At the ML-r²SCAN+rVV10 with HSE06 band edges level, Fd-3m ZnFe2O4(110) on Cmcm InI(111) shows a VBM of ZnFe₂O₄ relative to InI of -1.99 eV.

At the ML-r²SCAN+rVV10 with HSE06 band edges level, the Na₂O (110)/rhombohedral Al₂O₃ (01-12) interface shows a VBM of Na₂O relative to Al₂O₃ of 0.63 eV.

At the ML-r²SCAN+rVV10 with HSE06 band edges level, the RbF (100)/SrTe (100) interface shows a VBM of RbF relative to SrTe of -5.26 eV.

According to ML-r²SCAN+rVV10 with HSE06 band edges, P4/nmm PbBrF(001) on Fdd2 Sr3As4(110) has a VBM of PbBrF relative to Sr₃As₄ of -2.63 eV.

According to ML-r²SCAN+rVV10 with HSE06 band edges, the BaSnO₃ (110)/BaF₂ (110) interface has a VBM of BaSnO₃ relative to BaF₂ of 2.66 eV.

According to ML-r²SCAN+rVV10 with HSE06 band edges, the Y₂Si₂O₇ (010)/BeS (100) interface has a VBM of Y₂Si₂O₇ relative to BeS of -2.46 eV.

At the ML-r²SCAN+rVV10 with HSE06 band edges level, I4/mmm Rb2HgO2(001) on F-43m ScNiBi(100) shows a VBM of Rb₂HgO₂ relative to ScNiBi of -2.00 eV.

According to ML-r²SCAN+rVV10 with HSE06 band edges, the SrCl₂ (110)/Ca₂Ta₂O₇ (110) interface has a VBM of SrCl₂ relative to Ca₂Ta₂O₇ of -1.43 eV.

According to ML-r²SCAN+rVV10 with HSE06 band edges, the Mg₂Si (110)/Sr₂NI (0001) interface has a VBM of Mg₂Si relative to Sr₂NI of 2.00 eV.

At the ML-r²SCAN+rVV10 with HSE06 band edges level, the InGaSb₂ (112) [zincblende (110)]/Zn₃P₂ (100) interface shows a VBM of InGaSb₂ relative to Zn₃P₂ of 0.33 eV.

At the ML-r²SCAN+rVV10 with HSE06 band edges level, Fm-3m SrO(100) on Pmn21 Cu2ZnSiS4(110) shows a VBM of SrO relative to Cu₂ZnSiS₄ of -0.85 eV.

According to ML-r²SCAN+rVV10 with HSE06 band edges, the BaZnO₂ (10-10)/Y₂SiO₅ (10-1) interface has a VBM of BaZnO₂ relative to Y₂SiO₅ of 0.98 eV.